Estimates, from a fitted model

For each compound: ML-estimated thermal conductivity [W/(m K)]; ML-estimated formation enthalpy per atom [eV atom⁻¹]; ML-estimated volume per atom [Å³/atom]
Zr1.12Ir0.588Si0.392Sb0.9: 4.45 -0.9 19.6
Cs4SnBr6: 0.293 -1.7 42
ZrRhBi: 9.2 -0.8 21
Cr1.96Cu0.04O3 (R-3c): 12.6 -2.3 9.6
Cu0.97Ag0.03 (Fm-3m): 330 0.00 11.9
ordered Mg0.5Cd0.5SnAs2: 3.59 -0.26 27
ReTeSe: 6.6 -0.33 23
Na2TiWO6: 2.57 -2.6 11.5
NFeAl: 15.8 -0.8 10.4
Sc4Ge3O12: 6.7 -3.0 12.1
BaGa2Sn0.06Ge0.94S6: 0.92 -1.2 23
Li6Mg3As8Sn3: 2.10 -0.55 21
GeNi2 (Fm-3m): 22.6 -0.30 11.6
CsLi5Te2.85Se0.15: 1.44 -1.2 27
CeNi2P2: 9.8 -1.1 14.9
Zn2CdP2: 2.15 -0.30 18.9
La3Al5Se12: 1.12 -1.5 26
Yb2Gd2Lu2Si6O21: 4.12 -3.5 12.7
F3KRb2: 1.69 -2.9 21
CuV0.33Sn1.67O4: 3.12 -1.7 12.4
Sm5Y3O12: 4.04 -3.8 15.4
Nd0.539Nb2.9Ta0.1Te4: 1.45 -0.67 25
Rb0.01Pb0.99I2: 0.63 -0.61 42
RbBaSb: 0.81 -0.9 44
Re3S4Cl: 2.32 -0.65 21
Na3Fe3PbCl14: 1.08 -1.4 26
Eu0.1Ca3.25Pr0.66Bi3: 0.95 -1.0 32
Bi1.985Cr0.015Se3: 1.13 -0.29 28
Tl3AgO2: 1.12 -0.52 21
Cs2O0.96Te0.04: 0.86 -1.2 34
Cd0.9Be0.1SiAs2: 3.97 -0.18 23
Li3Tl9Sb4Te12: 0.383 -0.37 31